According to ML-r²SCAN, SiO₂/HfO₂ (amorphous, oxide dipole layer with Ba/W = 50/50) (remark: a learned potential made the glass; this method failed a lab check; the HfO2 is largely crystalline) has a gate threshold voltage shift of -0.815 V.

According to ML-r2SCAN+rVV10, the (101̄1) face of Pd₃Se₈ (R3̄, rhombohedral) has a workfunction of 5.16 eV.

At the ML-r²SCAN level, Co and Pd on each other's sites in LaPdCo3 (I4mm) (charge: 0) shows a formation energy of a close antisite pair of 0.05 eV.

According to ML-r²SCAN, the (101) face of NbTiV (P4/nmm, tetragonal) has a workfunction of 3.75 eV.

According to ML-r2SCAN+rVV10, Ti2ScSe6 (C2/m) has a G of 17.2 GPa.

At the ML-r²SCAN level, Co₃Sn₂Ti₂ (P4̄m2, tetragonal) shows a compression modulus of 148 GPa.

At the ML-HSE06 with spin–orbit coupling level, the Al₀.₃₁₂₅Ga₀.₆₈₇₅As₀.₁₂₅Sb₀.₈₇₅/InAs interface, strained to GaAs (110) (remark: this method failed a lab check) shows a barrier height for holes going from Al₀.₃₁₂₅Ga₀.₆₈₇₅As₀.₁₂₅Sb₀.₈₇₅ to InAs of 0.52 eV.

According to ML-r2SCAN with HSE06 band edges, the interface between VZn₃ and ZnO (0001) (remark: this method failed a lab check) has a barrier height ΦBn of -0.32 eV.

According to ML-r²SCAN, In₃Pd₄Y₂ (Cmce, orthorhombic) has an estimated bandgap of 0.00 eV.

At the ML-r2SCAN, with HSE06's ε∞ level, caesium chromate (Cmc2₁, orthorhombic) shows a static relative permittivity of 6.6.

At the ML-r2SCAN+rVV10 level, Fm-3m Ag(111) on Pnma CaTiO3(100) (remark: this method failed a lab check) shows a work per unit area to separate the interface into two free surfaces of 0.71 J/m².

According to ML-DD-RSH-CAM, an indium dopant on a cadmium site (In_Cd) in AgCdCuSiTe₄ (I4̄, tetragonal) (remark: further charges may be stable) has a donor level (1+/0) above Ev of 1.20 eV.

At the ML-HSE level, the (100) face of CZGS (I4̄2m, tetragonal) (from the bulk band edges) shows an ionization potential (IP) of 6.09 eV.

At the ML-r2SCANh level, Bi₅Ca₈CdO₂₄Sb (P312, trigonal) (remark: without LO-TO splitting) shows a highest-frequency Γ mode without LO–TO splitting of 667 cm⁻¹.

According to ML-r²SCAN, Ga₄In₃N₁₁Si₃ (Pmmn, orthorhombic) has a ΔEf of -0.61 eV atom⁻¹.

According to ML-r²SCAN, a neutral titanium-site vacancy (V_Ti) in Ba₄TiY (F4̄3m, cubic) (titanium chemical potential at its upper limit) has a defect formation energy of 0.34 eV.

According to an ML model of a dielectric-dependent hybrid with spin–orbit coupling, the LaₓBi₁₋ₓInO₃ (x = 0.5)/BaₓSr₁₋ₓTiO₃ (x = 0.5) interface, strained to SrTiO₃ (001) (remark: this method failed a lab check) has a barrier height for holes going from La₀.₅Bi₀.₅InO₃ to Ba₀.₅Sr₀.₅TiO₃ of 0.58 eV.

At the ML-r2SCAN+U level, C₇H₈N₂OS₂ (P1̄, triclinic) (remark: without LO-TO splitting) shows a highest-frequency Γ mode without LO–TO splitting of 3216 cm⁻¹.

At the ML-r2SCAN+rVV10 level, a neutral silver-site vacancy (V_Ag) in Ag₂Cu₃Se₅Si (I4̄2m, tetragonal) (silver chemical potential at its upper limit) shows a defect formation energy of 0.42 eV.

At the ML-BEEF-vdW, on RPBE's structures level, the (021) face of AuLa₂Ti (Pmmn, orthorhombic) shows a BEEF-vdW hydrogen adsorption energy E_ads of -0.81 eV.

According to ML-r2SCAN+rVV10, BaSrTe₂ (P4/mmm, tetragonal) has a G of 20.7 GPa.

According to ML-r2SCAN+rVV10 with HSE06 band edges, V₃B₂ (100) on a Bi₂Se₃ (0001) substrate (remark: this method failed a lab check) has a barrier height ΦBn of -0.50 eV.

According to ML-r²SCAN, LaMg₂O₅Sc (Cmcm, orthorhombic) has an estimated bandgap of 3.68 eV.

According to ML-r²SCAN, amorphous Ba41Ta35Ti20Zr4 oxide (remark: a learned potential made the glass) has a static dielectric constant of 15.6.

According to ML-r2SCAN with HSE06 band edges, the interface between Lu₅Si₃ and AlGaAs₂ (110) (remark: this method failed a lab check) has a barrier height ΦBn of 0.67 eV.

According to ML-r²SCAN, the (132) face of HfMn₂MoN₆ (C222₁, orthorhombic) has a surface energy γ of 1.71 J/m².

According to an ML model of a dielectric-dependent hybrid with spin–orbit coupling, the SrₓCa₁₋ₓHfO₃ (x = 0.5)/NaSbO₃ interface, strained to Ba₀.₅Pb₀.₅ZrO₃ (001) (remark: this method failed a lab check) has a barrier height for holes going from Sr₀.₅Ca₀.₅HfO₃ to NaSbO₃ of -0.10 eV.

At the ML-r2SCAN with HSE06 band edges level, an interstitial hydrogen atom (Hᵢ) in PdSbY (F4̄3m, cubic) (remark: further charges may be stable) shows an acceptor level (0/1−) above Ev of 0.05 eV.

According to ML-r²SCAN, the (100) face of O₉Sb₂Zr₂ (Cmce, orthorhombic) (from the bulk band edges) has an ionization potential (IP) of 7.74 eV.

According to ML-r2SCAN and r2SCAN+rVV10, Bi₈Cs₆Pd₉S₁₄Te₁₀ (Cmcm, orthorhombic) has a static relative permittivity of 24.7.

At the ML-r2SCAN+rVV10 level, AuIn₆Te₂ (P6̄2m, hexagonal) shows a ΔEf of -0.18 eV atom⁻¹.

According to ML-r²SCAN, Ba₂GaNi (Amm2, orthorhombic) has a plasma energy of 2.74 eV.